# Neural-network predictions for materials that may not exist (not simulated directly)

hexagonal Mg [P63/mmc], dilute Cr solute; ML-r²SCAN; ΔH_sol (elemental solute reference): 0.8 eV
A-site-ordered BaLaMn2O6, migration of the O vacancy, path: the easiest; ML-r2SCAN+U on a learned potential's paths; migration barrier: 0.8 eV
orthorhombic CdZnSbAs [Pca21], (100) facet, from the bulk band edges; ML-r2SCAN+rVV10; E_vac − E_VBM: 4.7 eV
CsRbMgSn [Amm2], temperature: 300; ML-r²SCAN; isotropic average of the lattice thermal conductivity tensor at room temperature without isotopic disorder (phonon Boltzmann equation, r2SCAN meta-GGA): 0.5 W/(m K)
monoclinic Y2MgSiO6 [P21]; ML-r2SCAN+U; bulk elastic modulus: 148 GPa
MnW/amorphous Al2O3, with 7 interfacial O atoms per nm²; ML-r²SCAN (remark: a learned potential made the glass); unrelaxed W_sep: 1.8 J m-2
I41/amd YSi2(103) on Fdd2 Sr3P4(010); ML-r2SCAN+rVV10 with HSE06 band edges (remark: this method failed a lab check); Schottky barrier Φ_n: 0.6 eV
monoclinic CrP2O7 [P21], (001) facet; an ML model of the study of adsorption in HSE06+D4 (starting from r2SCAN+rVV10's structures); CO adsorption energy (HSE06+D4): -0.9 eV
triclinic YSi5 [P1]; ML-r²SCAN; ΔE_f: -0.2 eV per atom
CaHfO3/BiSc0.5Al0.5O3 heterojunction on a (001) Ba0.5Ca0.5Hf0.75Ge0.25O3 substrate; an ML model of a dielectric-dependent hybrid with spin–orbit coupling (remark: this method failed a lab check); conduction band discontinuity ΔE_c (positive if higher in BiAl0.5Sc0.5O3): -2.2 eV
orthorhombic Ba5Al4Te4S7 [Imm2], neutral Te-site vacancy (V_Te), Te-rich; ML-r2SCAN+rVV10; formation enthalpy: 2.7 eV
monoclinic Ca2Gd2Hf9B2O24 [C2/m]; ML-r²SCAN; ΔE_f: -3.5 eV per atom
AlAs/Zn0.8125Cd0.0625Mg0.125Se heterojunction on a (001) GaAs substrate; ML-HSE06 with spin–orbit coupling (remark: this method failed a lab check); valence band discontinuity ΔE_v (positive if higher in AlAs): 0.5 eV
graphite/monolayer α-In2Se3 (tetrahedral In down) junction; ML-r2SCAN+rVV10 with HSE06 band edges (remark: this method failed a lab check); Schottky barrier Φ_n: 0.5 eV
Sb(0001) in contact with rhombohedral MoB2-type MoB2(01−12); ML-r2SCAN+rVV10 (remark: this method failed a lab check); ideal work of separation: 1.6 J m-2
Y4GeO8 [Pnma], (010) surface, from the bulk band edges; ML-r²SCAN; E_vac − E_VBM: 5.2 eV
amorphous (MgO)0.525(Al2O3)0.25(SiO2)0.112(TiO2)0.112; an ML model of a learned potential; density: 2.9 g/cc
orthorhombic CaGe2O5 [Pbam], Br atom occupying an O lattice site (Br_O); ML-r2SCAN with HSE06 band edges (remark: further charges may be stable); (-1/0) charge transition level above the VBM: 4.5 eV
monoclinic Ti3FeRh4 [P2/c]; ML-r²SCAN; intraband plasma frequency: 2.9 eV
amorphous (SiO2)0.581(Ta2O5)0.29(TiO2)0.129; ML-r²SCAN (remark: a learned potential made the glass); predicted band gap including tail states: 3.6 eV
trigonal CuScS2(11-20) on top of cubic BaO(100); ML-r2SCAN+rVV10 (remark: this method failed a lab check); ideal work of separation: 1.1 J m-2
orthorhombic AgIn8GaAl6O24 [Amm2]; ML-r²SCAN; electronic dielectric permittivity ε_el (r2SCAN meta-GGA): 4.6
orthorhombic Cu6ZnIn [Pmm2], (001) facet; ML-r²SCAN; E_vac − E_F: 4.5 eV
amorphous Hf52Al32Cu16 oxide; ML-r2SCAN+rVV10 (remark: a learned potential made the glass); elastic modulus: 143 GPa
Rb2KTlCl4 [Cmcm]; ML-r2SCAN+rVV10; hole mass: 4 m₀
In0.75Al0.0625Ga0.1875As0.6875P0.3125/Ga0.9375Al0.0625Sb heterojunction on a (001) In0.75Al0.25As substrate; ML-HSE06 with spin–orbit coupling (remark: this method failed a lab check); conduction band discontinuity ΔE_c (positive if higher in Al0.0625Ga0.9375Sb): 0.8 eV
orthorhombic Be3Cd3Te4S2 [Cmc21]; ML-r2SCAN and r2SCAN+rVV10; static dielectric constant ε_0: 10
CaAl2 deposited on 6H-SiC(0001); ML-r2SCAN with HSE06 band edges (remark: this method failed a lab check); Schottky barrier Φ_n: 0.9 eV
SrCu2As2 [I4/mmm]; ML-r²SCAN; room-temperature resistivity: 47 μΩ-cm
orthorhombic CaV3AgAsRhO13 [Cmcm]; ML-HSE06; electronic dielectric constant: 4.3
amorphous Si57Ta26Ba17 oxynitride with 44% N; ML-r2SCAN with HSE06's shift (remark: a learned potential made the glass; this method failed a lab check); predicted Tauc gap: 3.7 eV
orthorhombic BiSbO4 [Cmcm], Bi and Sb on each other's sites, charge: 0; ML-r²SCAN; ΔE for site exchange of a nearby atom pair: 2.2 eV